Approximate values: calculated results with some random noise added.

Entry for the Be–vacancy pair in carbon (C) (Fd-3m): approximate HSE06 E_bind for neutral defects (energy released on pairing) = about 4.48 eV.
The approximate r2SCAN+rVV10 with HSE06 band edges conduction band step from HfSeS to MoS2 for a MoS2/HfSeS heterobilayer is about 0.75 eV.
In approximate HSE06, the E_bind for neutral defects (energy released on pairing) associated with the H interstitial next to a P vacancy in cubic gallium(III) phosphide (remark: v_P–H_i can rearrange into a lower defect; v_P can rearrange into a lower defect) is 2.77 eV.
What does approximate HSE06 give for the E_bind for neutral defects (energy released on pairing) of Mg-site Sc next to Mg-site B in rock-salt magnesia? 0.92 eV.
Next is a Σ17(410) grain boundary in Cu with O in hole 1 and O in hole 2, where approximate r2SCAN (VASP, on a learned potential's structure, cutoff ev: 450, mesh ang: 32) puts the segregation energy normalised per defect at about -1.32 eV.
Property: energy barrier for migration within the (1 0 0) plane; system: Mn hopping between interstitial positions in monoclinic hafnium dioxide (triply positive, unpaired electrons: 4); approximate HSE06 value: 2.79 eV.
If approximate r²SCAN is used for Sn hopping between interstitial positions in wurtzite zinc(II) oxide (net charge +4) (remark: r2SCAN's barrier changed by +0.32 eV from the smaller supercell to the larger, so it may not be converged in the cell's size; In r2SCAN another form that isn't compact lies up to 0.3 eV below the one that the barrier counts from), the resulting energy barrier for migration within the (0 0 1) plane is about 1.7 eV.
The value we adopt for the approximate r2SCAN (VASP, relaxed) electron barrier height shift of substitutional Ga on Si site 1 (3 Ge and 1 Si neighbors) in layer 2 of the a-Ti0.50(Si,Ge)0.50/Si0.5Ge0.5 interface (sample 4) is about 0.20 eV.
Checked the approximate r2SCAN+rVV10 work of separation for BaTiO3(100) [Amm2] with a GeO2(100) [P42/mnm] overlayer and got 1.2 J/m^2.
Approximate HSE06 predicts the E_bind for neutral defects (energy released on pairing) for Al-site Zn next to Al-site Y in corundum (aluminium oxide) to be 0.17 eV.
